A fitted model's guesses for real and hypothetical materials:

Within ML-r²SCAN with HSE06 band edges, TaAl₃/4H-SiC(000-1) (remark: this method failed a lab check) is found to have an n-type Schottky barrier of 2.25 eV.

Within ML-r²SCAN with HSE06 band edges, YTe/α-Ga₂O₃(0001) (remark: this method failed a lab check) is found to have an n-type Schottky barrier of 0.21 eV.

Within ML-r²SCAN with HSE06 band edges, V₃Rh/Si(111), with segregated Se (remark: this method failed a lab check) is found to have an n-type Schottky barrier of 0.47 eV.

WN on GaP(110) was studied in ML-r²SCAN with HSE06 band edges (remark: this method failed a lab check), where its n-type Schottky barrier equals 1.02 eV.

Within ML-r²SCAN with HSE06 band edges, HfNi₂Si₂/SiGe(001) (remark: this method failed a lab check) is found to have an n-type Schottky barrier of 0.72 eV.

Zr₃Si₂/ZnSe(001) was studied in ML-r²SCAN with HSE06 band edges (remark: this method failed a lab check), where its n-type Schottky barrier equals 0.94 eV.

Within ML-r²SCAN with HSE06 band edges, Zr5Si3 on SiGe(110) (remark: this method failed a lab check) is found to have an n-type Schottky barrier of 0.55 eV.

ScGa₂/Ge(111) was studied in ML-r²SCAN with HSE06 band edges (remark: this method failed a lab check), where its n-type Schottky barrier equals 0.36 eV.